Estimates for ideal, clean interfaces

{"formula": "P4/mmm TiAl(110) on Pm-3m PrHg(110)", "xc": "surrogate r²SCAN+rVV10", "W_sep [J/m²]": 2.03}
{"formula": "BP (110)/CaZrO₃ (100) interface", "xc": "surrogate r²SCAN+rVV10", "W_sep [J/m²]": 1.78}
{"formula": "ZrSi₂ (010)/YNi₂ (100) interface", "xc": "surrogate r²SCAN+rVV10", "W_sep [J/m²]": 4.3}
{"formula": "Al3Sc(111) on MoB2(10−14) (rhombohedral MoB2 structure)", "xc": "surrogate r²SCAN+rVV10", "remark": "this method has passed no lab check, and failed one on pairs that react", "W_sep [J/m²]": 3.15}
{"formula": "CuInTe₂ (001)/BaAgP (101̄0) interface", "xc": "surrogate r²SCAN+rVV10", "W_sep [J/m²]": 1.11}
{"formula": "P63/mmc Hf(0001) on Pm-3m TiRu(110)", "xc": "surrogate r²SCAN+rVV10", "W_sep [J/m²]": 4.72}
{"formula": "Cmcm VB(010) on P-3m1 Ni2In3(01-11)", "xc": "surrogate r²SCAN+rVV10", "W_sep [J/m²]": 3.75}
{"formula": "Pnma Ca2GeO4(100) on R-3m KErTe2(10-11)", "xc": "surrogate r²SCAN+rVV10", "W_sep [J/m²]": 0.76}
{"formula": "Co₂MnGa (110)/CaHCl (001) interface", "xc": "surrogate r²SCAN+rVV10", "remark": "this method failed a lab check: work of separation", "W_sep [J/m²]": 0.41}
{"formula": "P4/mmm Ba2Nb5O9(001) on P-3m1 Li2CeP2(0001)", "xc": "surrogate r²SCAN+rVV10", "remark": "this method failed a lab check: work of separation", "W_sep [J/m²]": 1.05}
{"formula": "WSi₂ (110)/OsAl₂ (001) interface", "xc": "surrogate r²SCAN+rVV10", "remark": "this method failed a lab check: work of separation", "W_sep [J/m²]": 3.17}
{"formula": "Pnnm FeAs2(001) on P-3m1 CaMg2N2(0001)", "xc": "surrogate r²SCAN+rVV10", "W_sep [J/m²]": 1.3}